# ML estimates for known or invented materials

Within ML-r2SCAN, Ca3Cd3PdO8 (space group No. 166) is found to have an effective hole mass of 1.8 m0.
Within ML-HSE06, Zn4AlGaO7 (space group No. 194) is found to have a predicted Eg of 3.3 eV.
Within ML-HSE06+SOC, an Al0.125Ga0.875As0.5625Sb0.4375/In0.6875Al0.3125As0.25P0.75 heterostructure, coherently strained to (001)-oriented InP (remark: this method failed a lab check) is found to have a band offset VBM(Al0.125Ga0.875As0.5625Sb0.4375) − VBM(In0.6875Al0.3125As0.25P0.75) of 0.7 eV.
Within ML-r2SCAN+rVV10, TaMoN (001) [P4/nmm] on top of Nb3Au (100) [Pm-3n] (remark: this method failed a lab check) is found to have a work of separation (WoS) of 2.9 J m-2.
Within an ML model of the study of a defect (r2SCAN, against HSE06's band edges), the H_i defect in Zn4Se3S (space group No. 160) (remark: further charges may be stable) is found to have a defect formation energy at mid-gap under the most favorable growth conditions of 2.0 eV.
CuS2 (100) [Pa-3] on top of PbZrO3 (100) [Pbam] was studied in ML-r2SCAN+rVV10 (remark: this method failed a lab check), where its work of separation (WoS) equals 0.5 J m-2.
Within ML-r2SCAN+U, the (101) surface of FeAsO4 (space group Pnma) is found to have a γ_surf of 0.7 J m-2.
amorphous N (3.219 g/cm3) was studied in ML-r2SCAN+rVV10 (remark: a learned potential made the glass), where its modulus of elasticity in tension equals 412 GPa.
Within ML-r2SCAN, the (001) face of NbTe3W2Se3I6 (space group No. 15) is found to have an E_vac − E_VBM of 5.4 eV.
Fmmm Rb2P3(111) on P-4m2 Ga2AsP(100) [zincblende (110)] was studied in ML-r2SCAN+rVV10 (remark: this method failed a lab check), where its work of separation (WoS) equals 0.4 J m-2.
Within ML-r2SCAN+U, Ba3Mn9Ga2P4S16O10 (space group P-1) is found to have an average electron effective mass of 4 m0.
Within ML-HSE06 on a learned potential's paths, Sr vacancy migration in SrCaAl4O8 (space group No. 44) (ion charge: 2, path: the easiest) is found to have an Em of 2.3 eV.
The (010) surface of SrAlGeN3 (space group Cc) was studied in ML-r2SCAN, where its E_vac − E_VBM equals 4.3 eV.
Within ML-HSE06+SOC, GaAs0.25Sb0.75/In0.5Al0.5P on In0.3125Ga0.6875As(001) (remark: this method failed a lab check) is found to have a band offset VBM(GaAs0.25Sb0.75) − VBM(In0.5Al0.5P) of 1.4 eV.
SrCu2Ge2 (space group No. 139) was studied in ML-r2SCAN, where its enthalpy of formation equals -0.4 eV/atom.
Within ML-r2SCAN, Li31NiO8SBr15 (space group No. 99) is found to have an enthalpy of formation of -1.8 eV/atom.
Within ML-r2SCAN+rVV10, InAs (110) [F-43m] on top of SnO (001) [P4/nmm] (remark: this method failed a lab check) is found to have a work of separation (WoS) of 0.3 J m-2.
Within ML-HSE06+SOC, Si/In0.625Al0.375Sb on Ge(110) (remark: this method failed a lab check) is found to have a band offset CBM(In0.625Al0.375Sb) − CBM(Si) of 0.1 eV.
Within ML-r2SCAN with HSE06's shift, amorphous In0.21Ge0.52S0.27 (remark: a learned potential made the glass; this method failed a lab check) is found to have a predicted E_Tauc of 0.4 eV.
Within ML-r2SCAN, Ti3V4Mo2 (space group No. 12) is found to have a bulk modulus K of 146 GPa.
Interstitial Na in NaPrO2 (space group P21/c) was studied in ML-HSE06 (remark: further charges may be stable; 4f levels left out), where its donor level (+1/0) above Ev equals 4.6 eV.
Within ML-r2SCAN+rVV10 with HSE06 band edges, the In (101)/monolayer α-In2Se3 (octahedral In down) junction (remark: this method failed a lab check) is found to have an n-type Schottky barrier of -0.6 eV.
Fm-3m Cu(100) on Fm-3m MgS(100) was studied in ML-r2SCAN+rVV10 (remark: this method failed a lab check), where its work of separation (WoS) equals 0.9 J m-2.
The (0001) face of Pb3Ta2SeS3 (space group No. 160) was studied in ML-vdW-DF3-opt2, where its γ_surf equals 0.3 J m-2.